Predictions of a model fitted to DFT for real and hypothetical materials.

[ML-r2SCAN+rVV10] non-crystalline Te0.52Mg0.21Y0.17Al0.1OxNy (N/(N+O) = 0.18) (remark: a learned potential made the glass): formation energy = -1.90 eV per atom
[ML-HSE06 with spin–orbit coupling] Cd0.75Mg0.25S0.9375Te0.0625/Ga0.8125Al0.1875As heterojunction on a (110) GaAs substrate (remark: this method failed a lab check): valence band offset Ev(Cd0.75Mg0.25S0.9375Te0.0625) − Ev(Al0.1875Ga0.8125As) = -1.14 eV
[ML-r²SCAN] non-crystalline Ti0.54Al0.46OxNy (N/(N+O) = 0.07) (remark: a learned potential made the glass): predicted bandgap with tail states = 2.56 eV
[ML-r²SCAN] copper chromate (C2/c), calculated at 300 K: κ_lat without phonon-isotope scattering = 4.5 W/mK